- TaNi2Ga/Cd2SeTe(001): ML-DFT (r2SCAN) energy per unit interface area 0.8 J/m^2
- TiTe/InP(110): ML-DFT (r2SCAN) energy per unit interface area -0.1 J/m^2
- Re/Ge(001): ML-DFT (r2SCAN) energy per unit interface area 1.5 J/m^2
- VH2/InP(001): ML-DFT (r2SCAN) energy per unit interface area 0.9 J/m^2
- ScIn3/6H-SiC(000-1): ML-DFT (r2SCAN) energy per unit interface area 1.3 J/m^2
- ZrB2/CdZnTe2(001): ML-DFT (r2SCAN) energy per unit interface area 1.6 J/m^2
- ZrNi2Ga/InAs(001): ML-DFT (r2SCAN) energy per unit interface area 0.2 J/m^2
- LuSi on CdS(0001): ML-DFT (r2SCAN) energy per unit interface area -1.7 J/m^2
- PdPb2/Si(111): ML-DFT (r2SCAN) energy per unit interface area 0.4 J/m^2
- Zr2Pd on ZnSe(001): ML-DFT (r2SCAN) energy per unit interface area -0.2 J/m^2
- Tm on GaP(110): ML-DFT (r2SCAN) energy per unit interface area -3.1 J/m^2
- VNi2Ga/ZnS(110): ML-DFT (r2SCAN) energy per unit interface area 0.8 J/m^2
- IrSn2 on CdTe(110): ML-DFT (r2SCAN) energy per unit interface area 0.8 J/m^2
- Ni4B3 on BeTe(110): ML-DFT (r2SCAN) energy per unit interface area 1.5 J/m^2
- TiS/AlN(000-1): ML-DFT (r2SCAN) energy per unit interface area 1.5 J/m^2
- NbPtSi on AlN(0001): ML-DFT (r2SCAN) energy per unit interface area 2.5 J/m^2
- ErBi/AlGaN2(10-10): ML-DFT (r2SCAN) energy per unit interface area 0.4 J/m^2
- ScP on ZnTe(001): ML-DFT (r2SCAN) energy per unit interface area 0.5 J/m^2
- Pd2Ge on 4H-SiC(0001): ML-DFT (r2SCAN) energy per unit interface area 1.6 J/m^2
- RhTe/6H-SiC(000-1): ML-DFT (r2SCAN) energy per unit interface area 0.7 J/m^2
- Sc/GaSb(110): ML-DFT (r2SCAN) energy per unit interface area -2.0 J/m^2
- CoSi2 on GaAs(110): ML-DFT (r2SCAN) energy per unit interface area 1.5 J/m^2
- Pd2Ga/Ge(001): ML-DFT (r2SCAN) energy per unit interface area 0.7 J/m^2
- V2B3/ZnTe(001): ML-DFT (r2SCAN) energy per unit interface area 2.1 J/m^2